# Learned estimates of DFT results for real and hypothetical materials

[ML-r2SCAN] Cu2IrY8 in C2/m: Weiss temperature θW = 42 K
[ML-r2SCAN] Ba4Au3La2C in P-4m2: elastic constant C44 = 9.9 GPa